Output of a DFT surrogate for possibly hypothetical materials (not simulated directly)

formula	symmetry	theory	result
BaGeSe3	P21/c	ML-r2SCAN+rVV10	hole eff. mass 1.16 m_0
MgTeO3·6H2O	R3	ML-r2SCAN+rVV10	hole eff. mass 8.2 m_0
Rb2PbCl6	R-3	ML-r2SCAN+rVV10	hole eff. mass 3.17 m_0
Rb2ZnTiS4	Fddd	ML-r2SCAN+rVV10	hole eff. mass 1.76 m_0
Cs2K4MgTl4Cl12	Cc	ML-r2SCAN+rVV10	hole eff. mass 4.5 m_0
Ba2IrPd2Cl6F6	P-3m1	ML-DFT-r2SCAN	hole eff. mass 7.9 m_0
PtTi2S6	P-31m	ML-r2SCAN+rVV10, without spin-orbit coupling, averaged at 300 K, over all directions	mean hole effective mass m_h* 0.66 m_0
SrYGaGeO6	Pc	ML-r2SCAN+rVV10	hole eff. mass 3.08 m_0